Estimates, from a fitted model

# ML-estimated volume per atom [Å³]; ML-estimated energy of formation [eV/atom]
C7H3N2O6Ag (space group C2/c) = 11.24, -0.41
PCl5 (space group Pbcm) = 28.0, -0.75
As25B8Ce15 = 22.2, -1.02
Ag3SnTe3 = 27.7, -0.18
Ca3Mo2O12Zn3 = 12.96, -2.44
KO2Tb = 16.37, -3.04
Ba4PtS12Si3 = 25.6, -1.55
Cu5Gd2HfO10 (space group Pnma) = 11.73, -2.13
HgO3Si = 13.26, -2.03
CdCl6K3.25Rb0.75 (space group R-3c) = 29.2, -2.04
Br4CoZn = 27.9, -0.89
As3O8Rb = 13.71, -1.58
Cl5H5OTiV7 (space group P-1) = 13.04, -1.04
Li2MgH4 (space group I4/mmm) = 9.71, -0.35
Be2Er2S7Sn = 20.3, -1.49
Ag2H2Mn3O10Ta2 = 11.63, -2.00
P4AsIn3 = 22.2, -0.22
Tm3InO (space group Pm-3m) = 20.9, -1.54
ZrAsS = 18.64, -1.38
YPtGe = 19.09, -1.16
AuCdSb = 22.7, -0.14
BBr4CsO12 = 16.39, -0.45
B6CdO13Zn3 = 9.27, -2.41
Rb2ZrBr5 = 34.7, -1.89